* Ba₆Sb₃P [P2₁/c], at 300 K: ML-r²SCAN+rVV10 thermal-conductivity-weighted median phonon group velocity 1.3 km/s
* SrTi(AsO₄)₂ [Cm], at 300 K: ML-DFT-r2SCAN thermal-conductivity-weighted median phonon group velocity 2.4 km/s
* Nb3O7F [Cm], at 300 K: ML-DFT-r2SCAN thermal-conductivity-weighted median phonon group velocity 3.6 km/s
* spodiosite-type Ca₂CrO₄Cl, at 300 K: ML-r²SCAN+U thermal-conductivity-weighted median phonon group velocity 2.8 km/s
* BaAl₄O₇ [Pmn2₁], at 300 K: ML-DFT-r2SCAN thermal-conductivity-weighted median phonon group velocity 2.2 km/s
* CdBe₂Se₃ [Cc], at 300 K: ML-r²SCAN+rVV10 thermal-conductivity-weighted median phonon group velocity 2.4 km/s
* Be3Al2Ge6O18 [P6/mcc], at 300 K: ML-DFT-r2SCAN thermal-conductivity-weighted median phonon group velocity 4.2 km/s
* PAlHfS₃ [Cmcm], at 300 K: ML-DFT-r2SCAN thermal-conductivity-weighted median phonon group velocity 2.6 km/s